Compound; Theory; Remark; Result
a-B6C16N8Y70 (2.429 g/cc); ML-r²SCAN+rVV10; a learned potential made the glass; E_form -0.26 eV/atom
CuAlSe2 (110) (I-42d)/ZnS (100) (F-43m) junction; ML-r²SCAN+rVV10; this method failed a lab check; interface separation energy 0.85 J/m²
a-Ag33Se59Ta8; ML-r²SCAN+rVV10; a learned potential made the glass; E_form -0.16 eV/atom
Ta (110) (Im-3m)/ZnSb2O6 (100) (P4_2/mnm) junction, fit 3; ML-r²SCAN+rVV10; this method failed a lab check; interface separation energy 4.92 J/m²